Estimated by a model fitted to DFT

crystal; space group; case; functional; remark; result
monoclinic HfO2; P21/c; B on Hf's site next to Si on O's site; estimated HSE06; shallow levels aren't counted; transition level (-/+) above Ev 3.55 eV
wurtzite BeO; P63mc; P on O's site next to a vacancy of O; estimated HSE06; -; association energy (P_O^{0} + Vac_O^{2+} -> (P_O–Vac_O)^{2+}, isolated defects minus complex) 1.09 eV
zincblende gallium arsenide; F-43m; complex of As-site N and Ni in an interstitial position; ML-estimated HSE06; -; association energy (N_As^{0} + Ni_i^{+} -> (N_As–Ni_i)^{+}, isolated defects minus complex) 0.14 eV
2H-molybdenum disulfide; P63/mmc; complex of S-site F and Mo-site Sc; estimated HSE06; -; association energy (neutral defects, isolated defects minus complex) 1.99 eV
alpha-alumina; -; complex of Al-site B and an Al vacancy defect; estimated HSE06; -; association energy (Fermi level at the valence band maximum, isolated defects minus complex) 0.06 eV
baddeleyite (zirconia); -; complex of O-site C and O-site S; ML-HSE06; -; association energy (C_O^{6+} + S_O^{2+} -> (C_O–S_O)^{8+}, isolated defects minus complex) -0.7 eV
beta-gallium oxide; C2/m; complex of Ga-site Ge and Ga-site P; surrogate HSE06; -; association energy (Fermi level at the conduction band minimum, isolated defects minus complex) 0.19 eV
hexagonal La2O3; P-3m1; Ba on La's site next to P on La's site; ML-predicted HSE06; shallow levels aren't counted; transition level (-/+) above Ev 3.91 eV
wurtzite aluminum nitride; P63mc; Al-vacancy-assisted migration of Al-site Hf, q=-2; ML-predicted r2SCAN; -; migration barrier 2.75 eV
silicon-I; -; complex of a substitutional Cl impurity and a substitutional S impurity; estimated HSE06; shallow levels aren't counted; double donor level (+/2+) above Ev 0.56 eV
alpha-quartz germanium dioxide; -; complex of Ge-site Be and Ge-site Sn; surrogate HSE06; -; association energy (Be_Ge^{0} + Sn_Ge^{0} -> (Be_Ge–Sn_Ge)^{0}, isolated defects minus complex) 0.44 eV
InGaZnO4; P2/m; Ge on Zn's site next to interstitial O, an ordered alloy; ML-estimated HSE06; -; association energy (neutral defects, isolated defects minus complex) 2.18 eV
zincblende boron nitride; F-43m; interstitial Co diffusion, q=0; ML-estimated HSE06; -; migration barrier 0.68 eV
zincblende zinc selenide; F-43m; interstitial Ag diffusion, q=+2; ML-HSE06; -; migration barrier 0.48 eV
HZO; Pc; complex of O-site N and a Zr vacancy defect, ordered alloy; estimated HSE06; shallow levels aren't counted; transition level (3-/-) above Ev 2.99 eV
zincblende gallium phosphide; -; complex of Ga-site K and Ga-site Lu; ML-HSE06; -; association energy (K_Ga^{0} + Lu_Ga^{0} -> (K_Ga–Lu_Ga)^{0}, isolated defects minus complex) 0.19 eV
zinc telluride; F-43m; complex of Zn-site Sc and C in an interstitial position; estimated HSE06; shallow levels aren't counted; donor level (0/+) below Ec 1.21 eV
4H-silicon carbide; -; complex of C-site Lu and Mn in an interstitial position; ML-HSE06; shallow levels aren't counted; transition level (3+/4+) above Ev 0.2 eV
rutile titanium dioxide; -; complex of Ti-site Al and Ti-site Sn; ML-predicted HSE06; -; association energy (Al_Ti^{-} + Sn_Ti^{0} -> (Al_Ti–Sn_Ti)^{-}, isolated defects minus complex) -0.05 eV
wurtzite ZnO; P63mc; Ge on Zn's site next to a vacancy of O; estimated HSE06; -; association energy (Ge_Zn^{2+} + Vac_O^{2+} -> (Ge_Zn–Vac_O)^{4+}, isolated defects minus complex) -1.93 eV
diamond (carbon); -; complex of a substitutional W impurity and a substitutional Y impurity; ML-HSE06; -; association energy (Fermi level at the valence band maximum, isolated defects minus complex) 1.63 eV
Cu2O; Pn-3m; Hf on Cu's site next to Na on Cu's site; ML-predicted HSE06; shallow levels aren't counted; acceptor level (-/0) above Ev 2.01 eV
β-Si3N4; P63/m; Ge on Si's site next to interstitial N; estimated HSE06; -; association energy (Ge_Si^{0} + N_i^{3-} -> (Ge_Si–N_i)^{3-}, isolated defects minus complex) 0.2 eV
rutile tin dioxide; -; complex of Sn-site Cd and Sn-site W; ML-HSE06; shallow levels aren't counted; double donor level (+/2+) above Ev 0.02 eV
zinc-blende InP; F-43m; S on P's site next to interstitial C; ML-HSE06; shallow levels aren't counted; acceptor level (-/0) below Ec 0.09 eV
wurtzite gallium nitride; -; complex of N-site O and Li in an interstitial position; estimated HSE06; -; association energy (O_N^{+} + Li_i^{+} -> (O_N–Li_i)^{2+}, isolated defects minus complex) -0.55 eV
CuAu-I ordered InGaAs2; P-4m2; interstitial Ni next to interstitial Ni, an ordered alloy; ML-predicted HSE06; shallow levels aren't counted; donor level (0/+) above Ev 0.12 eV
rhombohedral lanthanum aluminate; R-3c; complex of an Al antisite on the O site and La-site Ca; ML-predicted HSE06; -; association energy (Fermi level in the middle of the gap, isolated defects minus complex) 1.07 eV
cubic yttrium oxide; Ia-3; complex of Y-site Nb and an O vacancy defect; estimated HSE06; -; association energy (Fermi level at the conduction band minimum, isolated defects minus complex) 0.81 eV
zincblende zinc sulfide; -; complex of a Zn vacancy defect and vanadium in an interstitial position; ML-estimated HSE06; shallow levels aren't counted; donor level (0/+) above Ev 0.43 eV
germanium-I; -; complex of a substitutional B impurity and F in an interstitial position; estimated HSE06; -; association energy (Fermi level at the valence band maximum, isolated defects minus complex) 0.72 eV
zincblende GeSi; -; complex of Si-site C and Si-site S, ordered alloy; ML-predicted HSE06; -; association energy (Fermi level in the middle of the gap, isolated defects minus complex) 0.16 eV